Estimates, from a fitted model

For each compound: ML-estimated forbidden gap [eV]; ML-estimated dielectric constant ε_∞
ScCeSe$_{3}$ [Pnma, no. 62], 1.08 8.8
PbS0.78Se0.22, 0.35 18.7
MnTe$_{0.1}$Ru$_{0.9}$O$_{4}$, 0.51 11.6
Sn$_{2}$Ag$_{2}$Mn$_{3}$Se$_{8}$, 1.30 9.1
CsGaN$_{4}$H$_{8}$, 4.00 2.78
Li$_{2}$SiIn$_{1.8}$Cr$_{0.2}$S$_{6}$, 3.13 4.75
Hg$_{2}$TlCl$_{5}$, 3.73 3.73
ZrS$_{1.45}$Se$_{0.55}$, 1.52 8.4
Ba$_{1.8}$Sr$_{0.2}$As$_{2}$Se$_{5}$, 1.52 7.7
CsLiMoH4O6 [Pbca], 4.35 2.60
EuTaO4 (europium orthotantalate), 4.40 4.40
Hg$_{3}$NiCs$_{6}$S$_{7}$, 2.07 4.11
TlP$_{0.05}$As$_{0.95}$S$_{2}$, 2.17 7.4
Nd3Sn2S7.05O0.95Br, 2.08 6.4
SnZr$_{0.53}$Ti$_{0.47}$Se$_{3}$, 0.75 12.8
FeSmTe$_{3}$, 0.14 15.4
Na$_{2}$SiAs$_{2}$ [Ibam, no. 72], 1.52 6.9
SrCl$_{0.6}$Br$_{1.4}$, 6.47 3.18
PbVSe$_{3}$, 0.41 13.0
CuGa0.1In0.9Se2 [I-42d], 1.05 8.1
LiScSe$_{2}$O$_{6}$ [Pnma, no. 62], 5.59 3.33
BaS$_{2}$O$_{6}$, 6.94 2.55
Ce$_{1.8}$Pr$_{0.2}$O$_{3}$, 2.61 4.21
Cd$_{0.82}$Mg$_{0.18}$Se, 2.12 5.8
CdWSe3, 0.94 10.1
K$_{0.25}$Na$_{3.45}$NiTeO$_{6}$, 3.06 3.04
Cd$_{2}$Os$_{2}$O$_{6.44}$Te$_{0.56}$, 0.39 9.1
K1.5Na0.5NiO10, 2.09 3.25
WTiLi$_{2}$O$_{6}$, 3.46 4.87
I$_{0.85}$Br$_{0.15}$Cl$_{3}$, 2.34 4.23
Ru$_{0.9}$Co$_{0.1}$Se$_{2}$ [Pa$\bar{3}$, no. 205], 0.72 15.8
PdCo$_{5}$S$_{8}$, 0.36 13.9